# Estimates from a network trained on simulations for real and hypothetical materials

[ML-r²SCAN+U and HSE06] monoclinic NaLiMnCO7P [P21]: static k value = 7
[ML-r2SCAN meta-GGA] rhombohedral CrMg2Y3Se8 [R-3m]: estimated energy gap = 1.4 eV
[ML-r2SCAN meta-GGA] Mg [I4/mmm], dilute Cu solute: ΔH_sol (elemental solute reference) = 0.3 eV
[ML-r²SCAN+rVV10 with HSE06 band edges] NiAl(110) coating on CeO2(111): n-SBH = 0.7 eV
[ML-HSE06 hybrid DFT] trigonal InPbCsCl6 [P312]: estimated energy gap = 4.7 eV
[ML-r²SCAN with HSE06 band edges] GaN(0001) covered by Ti2AlN (remark: this method failed a lab check): n-SBH = 0.8 eV
[ML-HSE06 hybrid DFT] orthorhombic TaTiAlO6 [Pbcn]: estimated energy gap = 4.3 eV
[ML-r2SCAN meta-GGA] orthorhombic SnPbCd2Rb4 [Amm2]: clamped-ion permittivity ε∞ computed with the r2SCAN functional = 10